Machine-learning estimates (not simulated directly)

ML-r2SCAN gives Hf4Sc2BiAs4 [R3m] (remark: without LO-TO splitting) a highest phonon wavenumber at q = 0 (without LO–TO splitting) of 268 cm⁻¹.
ML-r2SCANh predicts that the silver aluminum oxide AgAlO2 [P6_3/mmc] (remark: without LO-TO splitting) has a highest phonon wavenumber at q = 0 (without LO–TO splitting) of 793 cm⁻¹.
ML-r2SCAN gives Mg3Ta2Al18 [Fd-3m] (remark: without LO-TO splitting) a highest phonon wavenumber at q = 0 (without LO–TO splitting) of 414 cm⁻¹.
ML-r2SCAN+U predicts that Na2V(PO4)2 [Pc] (remark: without LO-TO splitting) has a highest phonon wavenumber at q = 0 (without LO–TO splitting) of 1210 cm⁻¹.
ML-r2SCAN+rVV10 predicts that ordered Mg0.5Zn0.5S0.5Se0.5 [R3m] (remark: without LO-TO splitting) has a highest phonon wavenumber at q = 0 (without LO–TO splitting) of 343 cm⁻¹.
ML-r2SCAN gives the hafnium platinum silicide Hf3Pt4Si2 [P-62m] (remark: without LO-TO splitting) a highest phonon wavenumber at q = 0 (without LO–TO splitting) of 382 cm⁻¹.
ML-r2SCAN+rVV10 gives Al2InSbAs2 [Fdd2] (remark: without LO-TO splitting) a highest phonon wavenumber at q = 0 (without LO–TO splitting) of 358 cm⁻¹.
ML-r2SCAN predicts that SrIrAg2 intermetallic [Cmcm] (remark: without LO-TO splitting) has a highest phonon wavenumber at q = 0 (without LO–TO splitting) of 189 cm⁻¹.